# Learned estimates of DFT results for materials that may not exist (not simulated directly)

interface of LaScO<sub>3</sub> with Ba<sub>x</sub>Ca<sub>1−x</sub>HfO<sub>3</sub> (x = 0.5) on a (001) SrTiO<sub>3</sub> substrate | an ML model of a dielectric-dependent hybrid + SOC (remark: this method failed a lab check) | conduction-band offset (second layer minus the first layer): -0.82 eV
interface of K<sub>x</sub>Ag<sub>1−x</sub>NbO<sub>3</sub> (x = 0.5) with LaScO<sub>3</sub> on a (001) GdScO<sub>3</sub> substrate | an ML model of a dielectric-dependent hybrid + SOC (remark: this method failed a lab check) | conduction-band offset (second layer minus the first layer): 3.18 eV
interface of Ca<sub>0.5</sub>Pb<sub>0.5</sub>Zr<sub>0.5</sub>Ge<sub>0.5</sub>O<sub>3</sub> with NaSbO<sub>3</sub> on a (001) GdScO<sub>3</sub> substrate | an ML model of a dielectric-dependent hybrid + SOC (remark: this method failed a lab check) | conduction-band offset (second layer minus the first layer): -3.05 eV
interface of AgNbO<sub>3</sub> with La<sub>x</sub>Y<sub>1−x</sub>LuO<sub>3</sub> (x = 0.5) on a (001) BiScO<sub>3</sub> substrate | an ML model of a dielectric-dependent hybrid + SOC (remark: this method failed a lab check) | conduction-band offset (second layer minus the first layer): 3.89 eV
interface of BiGaO<sub>3</sub> with La<sub>0.5</sub>Bi<sub>0.5</sub>Al<sub>0.25</sub>Sc<sub>0.75</sub>O<sub>3</sub> on a (001) KTa<sub>0.75</sub>Nb<sub>0.25</sub>O<sub>3</sub> substrate | an ML model of a dielectric-dependent hybrid + SOC (remark: this method failed a lab check) | conduction-band offset (second layer minus the first layer): 0.67 eV
interface of Sr<sub>0.5</sub>Pb<sub>0.5</sub>Zr<sub>0.25</sub>Ti<sub>0.75</sub>O<sub>3</sub> with NaSbO<sub>3</sub> on a (001) NdGaO<sub>3</sub> substrate | an ML model of a dielectric-dependent hybrid + SOC (remark: this method failed a lab check) | conduction-band offset (second layer minus the first layer): -1.02 eV
interface of β-Ga<sub>2</sub>O<sub>3</sub> with β-Al<sub>0.75</sub>In<sub>0.5</sub>Ga<sub>0.75</sub>O<sub>3</sub> on a (001) β-Al<sub>0.75</sub>In<sub>0.25</sub>GaO<sub>3</sub> substrate | an ML model of a dielectric-dependent hybrid + SOC (remark: this method failed a lab check) | conduction-band offset (second layer minus the first layer): 0.06 eV
interface of β-Al<sub>x</sub>In<sub>1−x</sub>GaO<sub>3</sub> (x = 0.5) with β-(Al<sub>x</sub>Ga<sub>1−x</sub>)<sub>2</sub>O<sub>3</sub> (x = 0.625) on a (−201) β-Al<sub>0.75</sub>Ga<sub>1.25</sub>O<sub>3</sub> substrate | an ML model of a dielectric-dependent hybrid + SOC (remark: this method failed a lab check) | conduction-band offset (second layer minus the first layer): 1.07 eV
β-Al0.25Ga1.75O3/β-Al0.5In0.5GaO3 on β-Ga2O3(−201) | an ML model of a dielectric-dependent hybrid + SOC (remark: this method failed a lab check) | conduction-band offset (second layer minus the first layer): -0.07 eV
interface of β-(In<sub>x</sub>Ga<sub>1−x</sub>)<sub>2</sub>O<sub>3</sub> (x = 0.125) with β-AlIn<sub>x</sub>Ga<sub>1−x</sub>O<sub>3</sub> (x = 0.5) on a (010) β-AlGaO<sub>3</sub> substrate | an ML model of a dielectric-dependent hybrid + SOC (remark: this method failed a lab check) | conduction-band offset (second layer minus the first layer): 0.23 eV
interface of Ba<sub>0.5</sub>Sr<sub>0.5</sub>Zr<sub>0.5</sub>Sn<sub>0.5</sub>O<sub>3</sub> with Ba<sub>0.5</sub>Pb<sub>0.5</sub>Zr<sub>0.5</sub>Hf<sub>0.5</sub>O<sub>3</sub> on a (001) Ba<sub>0.5</sub>Pb<sub>0.5</sub>Zr<sub>0.5</sub>Hf<sub>0.5</sub>O<sub>3</sub> substrate | an ML model of a dielectric-dependent hybrid + SOC (remark: this method failed a lab check) | conduction-band offset (second layer minus the first layer): -1.09 eV
interface of CaSnO<sub>3</sub> with LaAl<sub>x</sub>Y<sub>1−x</sub>O<sub>3</sub> (x = 0.75) on a (001) LaAlO<sub>3</sub> substrate | an ML model of a dielectric-dependent hybrid + SOC (remark: this method failed a lab check) | conduction-band offset (second layer minus the first layer): 1.53 eV